Learned estimates of DFT results.

Task: estimate the ML-HSE06+D3 result for MgZn2Sb2 (P-3m1).
Answer: formation energy -0.19 eV/atom

Q: What does ML-r²SCAN+rVV10 give for Zr3NbGaAuN2 (P-6m2)?
A: The bulk modulus is 181 GPa.